V2Cu (P21/m), neutral V vacancy, V-rich by ML-r²SCAN → formation energy 2.23 eV
tetragonal Ag6SiO8S (No. 141), point defect Br_i by an ML model of the study of a defect (r2SCAN, against HSE06's band edges, with one trapped carrier's self-interaction removed) (remark: further charges may be stable) → defect formation energy at mid-gap under the most favorable growth conditions 2.57 eV
a-Al2O3 with an AlBa overlayer, interfacial oxygen 7 nm⁻² by ML-r²SCAN (remark: a learned potential made the glass) → unrelaxed work of separation 2.15 J/m²
a-Zr-Y-W-O (cation ratio Zr:Y:W = 42:37:21) by ML-r2SCAN with HSE06's shift (remark: a learned potential made the glass; this method failed a lab check) → predicted Tauc band gap 4.32 eV
amorphous Al2Sn2O7 on InGaP2 by ML-r2SCAN with hybrid band edges (remark: a learned potential made the glass; this method failed a lab check) → conduction band offset E_c(insulator) − E_c(semiconductor) -0.21 eV
monoclinic NbInSr2S6(31-1) surface (No. 12), from the bulk band edges by ML-HSE → ionization energy 6.42 eV
tetragonal LaGeIn5 (No. 123), point defect Vac_In⁰, indium-rich environment by ML-GGA-PBEsol → formation energy 0.39 eV
monoclinic GaZnNaSe3 (No. 8) by ML-HSE06 with spin-orbit coupling where it matters, over all directions → CBM effective mass 0.192 m_e